Surrogate-model predictions

formula, method, remark, work of separation per unit area [J m-2]
P42/mnm IrO2(110) on Cmc21 K2Se3(110), surrogate r2SCAN+rVV10, this method failed a lab check: work of separation, 1.18
film of cubic TiW(111) [bcc (111)] on cubic LuRh₂(111), surrogate r2SCAN+rVV10, -, 5.35
film of rhombohedral Bi₂Se₃(0001) on hexagonal CdSe(10-10), surrogate r2SCAN+rVV10, -, 0.34
film of tetragonal FeGa₃(101) on cubic GaN(110), surrogate r2SCAN+rVV10, -, 2.25